Estimates, from a fitted model

Columns: ML-estimated lattice thermal conductivity [W/(m K)]; ML-estimated formation enthalpy [eV/atom]
Ga<sub>4</sub>Ho<sub>5</sub>Pd<sub>2</sub> 3.2 -0.83
Mg<sub>2</sub>P<sub>2</sub>Sr 6.4 -1.13
Ag<sub>8</sub>Cd<sub>3</sub>Ge<sub>3</sub>S<sub>12</sub>Te 0.43 -0.38
HfSSe 5.4 -1.63
Sb2Te5 1.0 -0.06
MgP [P2<sub>1</sub>/c] 3.8 -0.68
Bi<sub>2</sub>Cs<sub>2</sub>Ga 0.46 -0.46
FePt<sub>2</sub> 4.5 -0.22
PtRuSb<sub>6</sub> 2.2 -0.32
Ca<sub>5</sub>Ga<sub>2</sub>Ge<sub>6</sub> 2.1 -0.55
Eu<sub>5</sub>In<sub>2</sub>O<sub>6</sub> 2.2 -2.72
Al<sub>2</sub>Ba<sub>5</sub>Sb<sub>6</sub> 0.79 -1.00
YbZn2Bi2 2.2 -0.41
Ge<sub>2</sub>OS 3.3 -0.81
Ba<sub>3</sub>Li<sub>4</sub>P<sub>4</sub> 2.4 -1.05
Nd<sub>0.85</sub>Fe<sub>4</sub>Ge<sub>0.03</sub>Sb<sub>11.97</sub> 1.2 -0.20